# A fitted model's guesses

Na5P3Sn (P2_1/c) by ML-r2SCAN -> isotopically pure average lattice thermal conductivity at 300 K (r2SCAN, BTE) 0.84 W/m·K
SrPtAs2O5 (P21/c), temperature: 300 by ML-r2SCAN+rVV10 -> isotopically pure average lattice thermal conductivity at 300 K (r2SCAN, BTE) 1.86 W/m·K
NaO6Si2Tb (P2_1/c) by ML-r2SCAN -> isotopically pure average lattice thermal conductivity at 300 K (r2SCAN, BTE) 2.75 W/m·K
AsLaO4 (P2_1/c) by ML-r2SCAN -> isotopically pure average lattice thermal conductivity at 300 K (r2SCAN, BTE) 2.76 W/m·K